At the ML-DFT-r2SCAN level, Ti2InAs (P4mm) shows an imaginary dielectric function ε2 (interband only) at 0.75 eV of 33.8.
At the ML-DFT-r2SCAN level, Ir₂AuGe (Fm-3m, #225) shows an imaginary dielectric function ε2 (interband only) at 0.75 eV of 24.6.
According to ML-DFT-r2SCAN, Zr₅MoBi₂ (P31m, #157) has an imaginary dielectric function ε2 (interband only) at 0.75 eV of 45.6.
According to ML-DFT-r2SCAN, La₂Sc₂C₃ (C2/m, #12) has an imaginary dielectric function ε2 (interband only) at 0.75 eV of 14.6.
According to ML-DFT-r2SCAN, HfPt₃Cu₂ (P-3m1, #164) has an imaginary dielectric function ε2 (interband only) at 0.75 eV of 50.1.
At the ML-DFT-r2SCAN level, Pd₆AuBi₃ (C2/m, #12) shows an imaginary dielectric function ε2 (interband only) at 0.75 eV of 57.
At the ML-r²SCAN+rVV10 level, MnVSe₄ (C2/m, #12) shows an imaginary dielectric function ε2 (interband only) at 0.75 eV of 17.3.
At the ML-DFT-r2SCAN level, PrRhC2 (Amm2) shows an imaginary dielectric function ε2 (interband only) at 0.75 eV of 3.39.
At the ML-DFT-r2SCAN level, Y₃Ga₆Ni₈Os₂ (P4/mmm, #123) shows an imaginary dielectric function ε2 (interband only) at 0.75 eV of 52.
At the ML-DFT-r2SCAN level, Y₂Pt₅Ga₅ (Pmmm, #47) shows an imaginary dielectric function ε2 (interband only) at 0.75 eV of 47.7.
According to ML-DFT-r2SCAN, Sr2RuGa2 (C2/m) has an imaginary dielectric function ε2 (interband only) at 0.75 eV of 34.9.
According to ML-DFT-r2SCAN, Tm₃CoSi₄Ni₂ (Pmma, #51) has an imaginary dielectric function ε2 (interband only) at 0.75 eV of 34.7.
At the ML-DFT-r2SCAN level, La₂₃AuAl₇₂ (P-6m2, #187) shows an imaginary dielectric function ε2 (interband only) at 0.75 eV of 57.
At the ML-DFT-r2SCAN level, InSn₂O₆ (P-31m, #162) shows an imaginary dielectric function ε2 (interband only) at 0.75 eV of 4.23.
According to ML-DFT-r2SCAN, CuNiS₂ (Pmn2₁, #31) has an imaginary dielectric function ε2 (interband only) at 0.75 eV of 31.1.
At the ML-DFT-r2SCAN level, Mg₃In₃Co₃Ni₂Pd (Cm, #8) shows an imaginary dielectric function ε2 (interband only) at 0.75 eV of 35.8.
According to ML-DFT-r2SCAN, Ta₅ZnCa₄ (P4/mmm, #123) has an imaginary dielectric function ε2 (interband only) at 0.75 eV of 37.3.
At the ML-DFT-r2SCAN level, YSeRh (P-6m2) shows an imaginary dielectric function ε2 (interband only) at 0.75 eV of 9.5.
According to ML-DFT-r2SCAN, MgSrSnGe (R-3m, #166) has an imaginary dielectric function ε2 (interband only) at 0.75 eV of 4.71.
According to ML-DFT-r2SCAN, Sr₃Ti₄Nb₂Cu₄Ir₂ (P4/mbm, #127) has an imaginary dielectric function ε2 (interband only) at 0.75 eV of 38.0.
At the ML-DFT-r2SCAN level, InHf₂Rh₄Zn (R-3m, #166) shows an imaginary dielectric function ε2 (interband only) at 0.75 eV of 23.6.
At the ML-DFT-r2SCAN level, Zr2VAl3 (P4/mmm) shows an imaginary dielectric function ε2 (interband only) at 0.75 eV of 43.1.
At the ML-DFT-r2SCAN level, YNi₂Ga (Pmma, #51) shows an imaginary dielectric function ε2 (interband only) at 0.75 eV of 52.
At the ML-DFT-r2SCAN level, Y₄RuZn (P4/mmm, #123) shows an imaginary dielectric function ε2 (interband only) at 0.75 eV of 40.1.